Task: estimate the ML-r²SCAN+U and HSE06 result for orthorhombic Cs2LaO4 (Pnma).
Answer: εs 10.7

Task: estimate the ML-r2SCAN meta-GGA result for tetragonal CaF2 (I4_1/amd).
Answer: εs 6.05

Task: estimate the ML-r²SCAN+U and HSE06 result for monoclinic Mn2W3O8 (C2/m).
Answer: εs 14.1

Task: estimate the ML-r²SCAN+rVV10 result for monoclinic K3NaNp2Se6 (C2/m).
Answer: εs 10.6

Task: estimate the ML-r2SCAN meta-GGA result for La3Nd13O24 (P-31m).
Answer: εs 17.0

Task: estimate the ML-r2SCAN meta-GGA result for monoclinic K2Ti6O13 (C2/m).
Answer: εs 32.6

Q: What does ML-r²SCAN+U and HSE06 give for monoclinic Ca5Ni2Sc2O12 (C2)?
A: The εs is 14.3.

Task: estimate the ML-r2SCAN meta-GGA result for orthorhombic ZnGaRhO4 (Imma).
Answer: εs 10.2

Task: estimate the ML-r²SCAN and r²SCAN+rVV10 result for tetragonal Ra2SiTe2SeS (P4/nmm).
Answer: εs 10.9

Q: What does ML-r2SCAN meta-GGA give for trigonal TaInBi2S6O (P-3)?
A: The εs is 51.0.

Q: What does ML-r²SCAN and r²SCAN+rVV10 give for triclinic Mg2Cd3Si2TeSe5 (P-1)?
A: The εs is 9.6.

Task: estimate the ML-r²SCAN+U and HSE06 result for triclinic LaY2Si3Bi2IrO18 (P-1).
Answer: εs 15.8

Task: estimate the ML-r²SCAN0 result for rhombohedral Ga4Ho6O15 (R3).
Answer: εs 14.2

Task: estimate the ML-r2SCAN meta-GGA result for triclinic C16H16N4OS (P-1).
Answer: εs 4.15

Task: estimate the ML-r2SCAN meta-GGA result for monoclinic Yb3Y13O24 (C2).
Answer: εs 13.2

Task: estimate the ML-r²SCAN, with HSE06's ε∞ result for orthorhombic LiInO2 (Pnma).
Answer: εs 12.7

Task: estimate the ML-r²SCAN and HSE06 result for orthorhombic CrPb4O8 (Cmce).
Answer: εs 22.4

Task: estimate the ML-r2SCAN meta-GGA result for tetragonal Ga10Sn2Ge3Te5 (I-42d).
Answer: εs 17.6

Q: What does ML-r²SCAN and r²SCAN+rVV10 give for Ag2ZnGeO2S2 (C2)?
A: The εs is 10.1.

Task: estimate the ML-r2SCAN meta-GGA result for La3ScO6 (P-1).
Answer: εs 19.7

Q: What does ML-r2SCAN meta-GGA give for monoclinic Ga2Ge2O7 (P2_1/c)?
A: The εs is 9.4.

Q: What does ML-r2SCAN meta-GGA give for GaTiAsO6 (Pc)?
A: The εs is 27.1.

Task: estimate the ML-r2SCAN meta-GGA result for RbNaV2O6 (C2/c).
Answer: εs 6.9

Task: estimate the ML-r2SCAN meta-GGA result for Tl3Sc(PO4)2 (P-3m1).
Answer: εs 28.9

Task: estimate the ML-r²SCAN and r²SCAN+rVV10 result for triclinic BaSr3In2O6Cl2 (P1).
Answer: εs 15.5

Task: estimate the ML-r²SCAN0 result for tetragonal NaDyO2 (I4_1/amd).
Answer: εs 13.8

Q: What does ML-HSEsol give for cubic Li3SbSe4 (I-43m)?
A: The εs is 16.2.

Q: What does ML-r2SCAN meta-GGA give for rhombohedral NaMn(CN)3 (R-3)?
A: The εs is 8.2.

Task: estimate the ML-r²SCAN+rVV10 and HSE06 result for CuCdI4·4H2O (P-1).
Answer: εs 7.6

Q: What does ML-r2SCAN meta-GGA give for monoclinic Na2In2SiSe6 (Cc)?
A: The εs is 9.8.

Task: estimate the ML-r²SCAN0 result for tetragonal SrCl2O4 (I4_1/a).
Answer: εs 6.8

Task: estimate the ML-r2SCAN meta-GGA result for Ba3ZrPb2O9 (P-3m1).
Answer: εs 36.1